Estimates for ideal, clean interfaces

| crystal | theory | remark | work of separation W_sep [J/m2] |
|---|---|---|---|
| AgAlS2(103) (I-42d) on a Ba3P2O8(0001) (R-3m) substrate | ML-r²SCAN+rVV10 | - | 0.52 |
| Fm-3m HfB12(111) on P3121 BeF2(10-10) | ML-r²SCAN+rVV10 | this method failed a lab check: work of separation | 1.23 |
| CoSi2(111) (Fm-3m) on an AgAlTe2(101) (I-42d) substrate | ML-r²SCAN+rVV10 | this method failed a lab check: work of separation | 1.12 |
| ZrSi2(010) (Cmcm) on a MoN(10-10) (P63mc) substrate | ML-r²SCAN+rVV10 | - | 3.36 |
| Rb2S3(110) (Cmc21) on a PbTi3O7(001) (P21/m) substrate | ML-r²SCAN+rVV10 | - | 0.71 |
| GeSb2Te4(0001) (R-3m) on a CaZnF4(001) (I41/a) substrate | ML-r²SCAN+rVV10 | - | 0.26 |
| CoAl(110) on Ti2N(111) (anti-rutile structure) | ML-r²SCAN+rVV10 | this method has passed no lab check, and failed one on pairs that react | 3.11 |
| Zr(10-11) (P63/mmc) on an Ag(100) (Fm-3m) substrate | ML-r²SCAN+rVV10 | - | 2.85 |